Surrogate-model predictions for materials that may not exist.

Formula	Space group	Functional	Result
amorphous Al₀.₄₁Mg₀.₃₄Si₀.₁₃La₀.₁₂O₁.₄	-	an ML model of a learned potential	density 3.4 g/cm³
GdMg₃N₃	P6₃/mmc	ML-r²SCAN	formation energy -1.1 eV/atom
Cmce LaOS(110) on I4/mmm BaO2(001)	-	ML-r2SCAN+rVV10 with HSE06 band edges	valence offset (film less substrate) 1.9 eV
Al(001) on Li3PO4(010) (lithiophosphate structure)	-	ML-r2SCAN+rVV10 with HSE06 band edges	electron barrier 3.7 eV